Estimates, from a fitted model

For each compound: ML-estimated lattice constant a [Å]; ML-estimated melting point [K]; ML-estimated average volume per atom [Å³]; ML-estimated highest zone-centre phonon frequency [wavenumbers]; ML-estimated incompressibility [GPa]
Cs$_{2.2}$K$_{0.8}$ZnCl$_5$ (No. 140) = 10.30 806 32.4 300 14.2
Fe$_2$N$_{0.721}$Ti$_{0.0238}$C$_{0.1351}$ (No. 162) = 5.357 1320 9.96 770 179
Nd$_3$CoInSe$_7$ (No. 173) = 10.14 1469 24.9 250 54
Ag$_2$Nd$_3$VF$_3$ (No. 146) = 6.67 1441 19.53 320 72
Ti$_{0.25}$W$_{0.75}$ (No. 194) = 4.579 2822 15.95 290 250
SrScFeCuO5 (P4mm) = 3.803 1711 11.75 690 116
TbCuAl$_4$Ge$_2$ (No. 166) = 4.052 1285 18.83 340 84
Rb$_{0.98}$Y$_{0.02}$TaO$_3$ (No. 221) = 4.041 2072 13.35 530 178
Co$_6$Hf$_6$O (No. 227) = 7.96 1824 15.01 350 180
CsAgSe2 (R3m) = 8.30 824 32.6 220 15.5
Cu$_{0.138}$Te$_{0.7}$Pd$_{0.012}$Au$_{0.15}$ (No. 221) = 5.242 823 26.8 170 43.4
Mg$_4$Ir$_7$P$_6$ (No. 229) = 8.05 1795 14.37 450 177
BaSrF$_4$ (No. 129) = 5.380 1509 17.93 330 59
H12MnO17Pb3S2 (P-62c) = 8.53 697 10.84 3000 33.4
MnCu0.1Rh1.9Si (Fm-3m) = 6.45 1679 13.12 330 209
Cs$_2$MgSnTe$_4$ (No. 121) = 9.23 1022 39.7 260 14.4